# Surrogate-model predictions for possibly hypothetical materials

Within ML-r2SCAN, Sr3Au4Zn2Ga2 (space group No. 164) is found to have a reflectivity at 650 nm of 60.0 %.
Within ML-r2SCAN+U, K3Mn2O8 (space group No. 166) is found to have a reflectivity at 650 nm of 16.4 %.
Within ML-r2SCAN, Ca3Mg3ZrNb2Ge9 (space group Amm2) is found to have a reflectivity at 650 nm of 48.8 %.
Ir5Sn6Bi (space group No. 107) was studied in ML-r2SCAN, where its reflectivity at 650 nm equals 50.6 %.
Within ML-r2SCAN, YScPd4Zn2 (space group No. 166) is found to have a reflectivity at 650 nm of 55.2 %.
ZnVMoIr (space group F-43m) was studied in ML-r2SCAN, where its reflectivity at 650 nm equals 62.4 %.
TiNbPd8W6 (space group No. 162) was studied in ML-r2SCAN, where its reflectivity at 650 nm equals 63.1 %.
Within ML-r2SCAN, Ni31Sr12 (space group No. 160) is found to have a reflectivity at 650 nm of 56.8 %.
CsPt2Sn (space group No. 59) was studied in ML-r2SCAN, where its reflectivity at 650 nm equals 49.9 %.
Pd9Al2Sn (space group No. 123) was studied in ML-r2SCAN, where its reflectivity at 650 nm equals 64.5 %.
MgMoB4 (space group No. 191) was studied in ML-r2SCAN, where its reflectivity at 650 nm equals 53.3 %.
ZnFe3Co6IrPd (space group No. 129) was studied in ML-r2SCAN, where its reflectivity at 650 nm equals 63.5 %.